Estimates for ideal, clean interfaces

Crystal	Theory	Work of separation per unit area [J/m²]
Cmc21 BaZnF4(010) on P-4m2 Ga2AsP(001) [zincblende (100)]	ML-r2SCAN+rVV10	0.46